Surrogate-model predictions

ML-estimated r2SCAN+rVV10 run on cubic Co2MnSn(111) with a rhombohedral Y2C(0001) overlayer finished: ideal work of separation = 3.57 J/m²
ML-estimated r2SCAN+rVV10 run on hexagonal Zr5Ge3(10-10) with an orthorhombic ZrGe(110) overlayer finished: ideal work of separation = 3.77 J/m²
ML-estimated r2SCAN+rVV10 run on TiO2-terminated SrTiO3(001) with a Sc(0001) overlayer (remark: this method failed a lab check: a work of adhesion's change between two substrates) finished: ideal work of separation = 2.87 J/m²
ML-estimated r2SCAN+rVV10 run on tetragonal Ba2ZrS4(001) with a cubic Rb2TeCl6(110) overlayer finished: ideal work of separation = 0.23 J/m²